Machine-learning estimates, not calculations

K2SiF6(111)/ZnSnF6(01-12) stack | ML-predicted r2SCAN+rVV10 | work of interfacial separation: 0.25 J/m^2